Estimated by a model fitted to DFT

P-3m1 MgO2H2(0001) on R-3m Ca2Pt3O8(0001) was studied in ML-r²SCAN+rVV10, where its work of separation equals 1.15 J/m².
Within ML-r²SCAN+rVV10, trigonal La2O3 (0001) on an orthorhombic Pb3O4 (110) substrate is found to have a work of separation of 0.58 J/m².
Within ML-r²SCAN+rVV10, Fm-3m Pb(100) on I-4 Ti3Ge(110) is found to have a work of separation of 1.81 J/m².
Within ML-r²SCAN+rVV10, hexagonal Lu (10-10) on a cubic V (110) substrate is found to have a work of separation of 3.58 J/m².
Fm-3m HgPo(110) on R-3 ZnSnF6(01-12) was studied in ML-r²SCAN+rVV10 (remark: this method failed a lab check: work of separation), where its work of separation equals 0.38 J/m².
Pb(001) on NbC(110) (rock salt structure) was studied in ML-r²SCAN+rVV10 (remark: this method has passed no lab check, and failed one on pairs that react), where its work of separation equals 1.86 J/m².
Within ML-r²SCAN+rVV10, Na (110)/Li-ended LiAlO2 (101) (remark: this method failed a lab check: a work of adhesion's change between two substrates) is found to have a work of separation of 0.42 J/m².
tetragonal PtS (100) on a cubic GaSb (110) substrate was studied in ML-r²SCAN+rVV10, where its work of separation equals 1.25 J/m².
Within ML-r²SCAN+rVV10, tetragonal WSi2 (110) on a hexagonal V2GaC (0001) substrate is found to have a work of separation of 5.28 J/m².
tetragonal BaNb7O9 (001) on a tetragonal CuInTe2 (110) substrate was studied in ML-r²SCAN+rVV10 (remark: this method failed a lab check: work of separation), where its work of separation equals 0.68 J/m².
tetragonal TiGa3 (001) on a monoclinic In2Si2O7 (110) substrate was studied in ML-r²SCAN+rVV10 (remark: this method failed a lab check: work of separation), where its work of separation equals 2.07 J/m².
cubic KZnF3 (110) on a hexagonal LaSeF (10-12) substrate was studied in ML-r²SCAN+rVV10, where its work of separation equals 1.09 J/m².
cubic PbS (110) on an orthorhombic LaYO3 (001) substrate was studied in ML-r²SCAN+rVV10, where its work of separation equals 1.13 J/m².
P21/m Ta2Se3(10-1) on P4/nmm InBi(001) was studied in ML-r²SCAN+rVV10, where its work of separation equals 0.37 J/m².
Within ML-r²SCAN+rVV10, hexagonal Tc (10-10) on a hexagonal MoC (10-10) substrate is found to have a work of separation of 5.31 J/m².
Within ML-r²SCAN+rVV10, R-3m BaTiF6(11-20) on P42/mnm MgTa2O6(100) is found to have a work of separation of 0.3 J/m².